Neural-network predictions for real and hypothetical materials (not simulated directly):

- AlxGa1−xSb (x = 0.625)/CdS1−xTex (x = 0.25), pseudomorphic on Si0.5Ge0.5(110): ML-HSE06+SOC (remark: this method failed a lab check) E_v(Al0.625Ga0.375Sb) - E_v(CdS0.75Te0.25) 1.41 eV
- NiY2CuO4 [I4/mcm, no. 140]: ML-r2SCAN+U estimated band-gap energy 0.37 eV
- Sr-terminated orthorhombic perovskite-structured SrSnO3 (010) with a W (110) overlayer: ML-r2SCAN+rVV10 with HSE06 band edges Schottky barrier to the conduction band -0.17 eV
- TaSn2Cs3Se6 [C2/m, no. 12]: ML-r2SCAN+rVV10 effective mass of electrons 1.49 m₀
- Al8Rh3Au5 [Pm-3m, no. 221]: ML-DFT-r2SCAN bulk modulus K 168 GPa
- AlSr3As3 [Cmce, no. 64], beryllium atom occupying an aluminum lattice site: ML-DFT-HSE06 (remark: further charges may be stable) trap level E_t − E_v (−/0) 0.16 eV
- Ga2AsSb (001)–YRh2 interface: ML-r2SCAN with HSE06 band edges (remark: this method failed a lab check) Schottky barrier to the conduction band -0.08 eV
- (0001)-oriented Mo2La18SO36 surface [P-3, no. 147]: ML-DFT-r2SCAN IP 5.45 eV